Machine-learning estimates for known or invented materials (not calculations).

When the Bi–Se antisite pair in BiSeS (#12) (charge: 0) is calculated with ML-r2SCAN+rVV10, the energy to exchange two nearby atoms is 1.89 eV.
When the V–N antisite pair in TiV₂N (#20) (charge: 0) is calculated with ML-r²SCAN, the energy to exchange two nearby atoms is 5.97 eV.
When the Rh–Ir antisite pair in RhIrS₄ (#14) (charge: 0) is calculated with ML-r²SCAN, the energy to exchange two nearby atoms is 0.03 eV.
We ran ML-r²SCAN on the Sc–Y antisite pair in YPt₄Sc₄ (#194) (charge: 0) and found that its energy to exchange two nearby atoms is 0.20 eV.
When the Cd–Zn antisite pair in CdZn₃Se₄ (#121) (charge: 0) is calculated with ML-r²SCAN, the energy to exchange two nearby atoms is -0.03 eV.
We ran ML-r²SCAN on the B–Ir antisite pair in Ir₇B (#71) (charge: 0) and found that its energy to exchange two nearby atoms is 2.90 eV.
When the Ni–Fe antisite pair in NiFe (#123) (charge: 0) is calculated with ML-r²SCAN, the energy to exchange two nearby atoms is 0.22 eV.
We ran ML-r²SCAN on the Ru–B antisite pair in Mn₃Zn₃B₆RuAu (#160) (charge: 0) and found that its energy to exchange two nearby atoms is 1.76 eV.
When the Zr–Pt antisite pair in ZrPt₅As (#123) (charge: 0) is calculated with ML-r²SCAN, the energy to exchange two nearby atoms is 2.73 eV.
When the Mn–Ru antisite pair in Mn₂Ru (#63) (charge: 0) is calculated with ML-r²SCAN, the energy to exchange two nearby atoms is 0.12 eV.
When the Rh–V antisite pair in RhVO₄ (#4) (charge: 0) is calculated with ML-r²SCAN, the energy to exchange two nearby atoms is 0.61 eV.
When the Pd–Sr antisite pair in BaSrPd₄Ge₂ (#187) (charge: 0) is calculated with ML-r²SCAN, the energy to exchange two nearby atoms is 3.03 eV.
When the Ge–Sn antisite pair in SnGe (#62) (charge: 0) is calculated with ML-r²SCAN, the energy to exchange two nearby atoms is 0.21 eV.
When Ni and Tl on each other's sites in SmScNiTl (F-43m) (charge: 0) is calculated with ML-r²SCAN, the energy to exchange two nearby atoms is 0.57 eV.
We ran ML-r²SCAN on the Nb–Te antisite pair in Nb₂Te (#12) (charge: 0) and found that its energy to exchange two nearby atoms is 3.01 eV.
When As and Ge on each other's sites in MgGeAs2 (I-42d) (charge: 0) is calculated with ML-r2SCAN+rVV10, the energy to exchange two nearby atoms is 1.66 eV.
When the Sr–La antisite pair in SrLa₅N₆ (#12) (charge: 0) is calculated with ML-r²SCAN, the energy to exchange two nearby atoms is -0.14 eV.
When the Li–Sb antisite pair in KLi₂Sb (#225) (charge: 0) is calculated with ML-r²SCAN, the energy to exchange two nearby atoms is 3.49 eV.
When the Ge–Se antisite pair in LiGeSe₂ (#12) (charge: 0) is calculated with ML-r²SCAN, the energy to exchange two nearby atoms is 2.43 eV.
When the Na–Rh antisite pair in NaRhBi (#139) (charge: 0) is calculated with ML-r²SCAN, the energy to exchange two nearby atoms is 1.67 eV.
We ran ML-r²SCAN on the B–Ni antisite pair in AlNi₂B₂C (#139) (charge: 0) and found that its energy to exchange two nearby atoms is 2.26 eV.
We ran ML-r²SCAN on the Ge–Ni antisite pair in Ni₂Ge₃O₈ (#12) (charge: 0) and found that its energy to exchange two nearby atoms is 2.49 eV.
We ran ML-r²SCAN on the Mn–Sn antisite pair in Mn₃Sn (#194) (charge: 0) and found that its energy to exchange two nearby atoms is 1.18 eV.
We ran ML-r²SCAN on Ag and N on each other's sites in AgZn18W17N36 (P-6m2) (charge: 0) and found that its energy to exchange two nearby atoms is 4.21 eV.